In place of calculations or measurements, all entries below give a machine-learned model's estimate of what the named method would yield. Some random noise has been added.

Note that the surrogate HSE06 neutral binding energy (referenced to the two isolated neutral defects, positive if pairing is favoured) for the nearest-neighbour pair of the N_O substitutional defect and the F-on-O substitution in GeO2 (P42/mnm) is 2.5 eV.
Property: neutral complex binding energy; system: an interstitial Nb atom directly beside Al at a site normally held by Zn in ZnS; surrogate HSE06 value: about 0.8 eV.
Within surrogate HSE06, the binding energy (neutral pair relative to its separate neutral parts, positive if bound) for the Hf-on-Y substitution with substitutional Sb on the O site as its nearest neighbour in bixbyite Y2O3 comes to about 2.4 eV.
The surrogate HSE06 data give the binding energy (energy released when two neutral defects form a neutral pair) for one Ti atom in an interstitial position and Ba on the Cu sublattice in adjacent positions in the cuprite Cu2O lattice as 1.14 eV.
In surrogate HSE06, the binding energy (cost of moving the two defects far apart, all species neutral) associated with a defect pair in 3C-SiC with the Au interstitial next to the C interstitial is 1.4 eV.
In surrogate HSE06, the defect-pair binding energy (all species neutral, positive for attraction) associated with one Mn atom adsorbed on the sheet in the first coordination shell of an adsorbed S atom in monolayer WS2 is 3.5 eV.
The surrogate HSE06 value of the neutral-state binding energy for the Cl_O substitutional defect directly beside a single Hf interstitial in cuprite Cu2O is about 0.24 eV.
Note on the first-neighbour pair formed by the Cr_Mo substitutional defect and one P atom in place of a host Se atom in monolayer MoSe2: association energy (energy released on pairing, with all species neutral) with surrogate HSE06 is 0.89 eV.
Entry for one Ag atom in an interstitial position in the first coordination shell of one Mo atom in an interstitial position in bulk 2H-MoS2: surrogate HSE06 complex binding energy (sum of the two neutral formation energies minus that of the neutral pair) = 0.4 eV.
